{"compound": "Ta₂Si on top of InAs(110)", "method": "ML-DFT (r2SCAN)", "specific interfacial energy [J/m²]": 1.35}
{"compound": "TiNiGa on top of 6H-SiC(0001̄)", "method": "ML-DFT (r2SCAN)", "specific interfacial energy [J/m²]": 1.70}
{"compound": "VRh on top of 4H-SiC(0001̄)", "method": "ML-DFT (r2SCAN)", "specific interfacial energy [J/m²]": 0.66}
{"compound": "TiAl₃ on top of AlP(110)", "method": "ML-DFT (r2SCAN)", "specific interfacial energy [J/m²]": 1.22}
{"compound": "Sc₃CoC₄ on top of CdSe(101̄0)", "method": "ML-DFT (r2SCAN)", "specific interfacial energy [J/m²]": -0.91}
{"compound": "RhAs on InP(110)", "method": "ML-DFT (r2SCAN)", "specific interfacial energy [J/m²]": 0.60}
{"compound": "ScH₂ on top of AlGaN₂(0001)", "method": "ML-DFT (r2SCAN)", "specific interfacial energy [J/m²]": 0.05}
{"compound": "LaB₆ on top of AlAs(001)", "method": "ML-DFT (r2SCAN)", "specific interfacial energy [J/m²]": 1.29}
{"compound": "ZrN on top of InGaAs₂(001)", "method": "ML-DFT (r2SCAN)", "specific interfacial energy [J/m²]": 1.32}
{"compound": "HfC on top of Si(111), with segregated S", "method": "ML-DFT (r2SCAN)", "specific interfacial energy [J/m²]": 0.67}
{"compound": "Hf on GaN(10-10)", "method": "ML-DFT (r2SCAN)", "specific interfacial energy [J/m²]": -2.57}
{"compound": "ZrB₁₂ on top of GaN(0001̄)", "method": "ML-DFT (r2SCAN)", "specific interfacial energy [J/m²]": 0.70}